Estimates for ideal, clean interfaces

Compound, Method, Remark, Work of separation [J/m²]
V5Si3(100) deposited on In(110), ML-predicted r²SCAN+rVV10, -, 2.91
Pd3Te2(010) deposited on BaSrTi2O6(110) [perovskite (100)], ML-predicted r²SCAN+rVV10, this method failed a lab check: work of separation, 1.03
Ni3Sn4(001) deposited on LuMg(110), ML-predicted r²SCAN+rVV10, -, 2.59
CuRhO2(01-12) deposited on CuScO2(10-10), ML-predicted r²SCAN+rVV10, -, 1.51
MoB(001) deposited on TiRu(100), ML-predicted r²SCAN+rVV10, -, 5.33
P6/mmm SrPd5(11-21) on Pmmn Cu3Ge(100), ML-predicted r²SCAN+rVV10, -, 2.94
Nb2Se(100) deposited on PtAl(111), ML-predicted r²SCAN+rVV10, -, 2.43
BaSnO3(110) deposited on CaIn2P2(10-10), ML-predicted r²SCAN+rVV10, -, 0.78
Ca3PN(100) deposited on SrSi6N8(100), ML-predicted r²SCAN+rVV10, -, 2.79
Mo5Si3(110) deposited on Th3P4(110), ML-predicted r²SCAN+rVV10, this method failed a lab check: work of separation, 2.97
Ir(111) deposited on Ta3B2(111), ML-predicted r²SCAN+rVV10, -, 5.54
P-3m1 Ta2C(01-11) on Fd-3m ZrW2(110), ML-predicted r²SCAN+rVV10, -, 4.36
FePt(001) deposited on TiO2(112) (I4_1/amd), ML-predicted r²SCAN+rVV10, this method failed a lab check: work of separation, 1.9
Fm-3m YH2(110) on I4/mmm Ca2ZnN2(001), ML-predicted r²SCAN+rVV10, this method failed a lab check: work of separation, 1.95
Pa(110) deposited on GaP(110), ML-predicted r²SCAN+rVV10, this method failed a lab check: work of separation, 2.38
C2/m Pt3Si(110) on I4/mcm Nb5Si3(101), ML-predicted r²SCAN+rVV10, -, 4.4